Estimated by a model fitted to DFT

Formula  Theory  Remark  Ideal work of separation (W_sep) [J m⁻²]
orthorhombic LaRh(010)/cubic ZnS(100) interface  estimated r2SCAN+rVV10  this method failed a lab check: work of separation  1.45
P63/mmc Zn(0001) on I-42d CuGaS2(103)  estimated r2SCAN+rVV10  this method failed a lab check: work of separation  0.92
orthorhombic V3B4(110)/tetragonal Zr2Si(101) interface  estimated r2SCAN+rVV10  -  3.71
Fm-3m CeO2(111) on Fm-3m BaO(100)  estimated r2SCAN+rVV10  -  0.56
tetragonal Sn(100)/orthorhombic PtGe2(010) interface  estimated r2SCAN+rVV10  -  1.44
P63/mmc Ta2GaC(0001) on Im-3m Na(111)  estimated r2SCAN+rVV10  -  1.66
half-Heusler TmNiSb(110)/cubic YNiBi(100) interface  estimated r2SCAN+rVV10  -  2.09
β-Ta2N(0001)/grossite CaAl4O7(100) interface  estimated r2SCAN+rVV10  this method failed a lab check: work of separation  2.19
hexagonal TaSi2(0001)/tetragonal TiH2(101) interface  estimated r2SCAN+rVV10  -  2.85
hexagonal CuS(0001)/fcc Pt(110) interface  estimated r2SCAN+rVV10  -  2.45
P63/mmc Li3P(0001) on P-3m1 MgO2H2(0001)  estimated r2SCAN+rVV10  -  0.6
orthorhombic LaFeO3(100)/cubic GaSb(110) interface  estimated r2SCAN+rVV10  -  0.69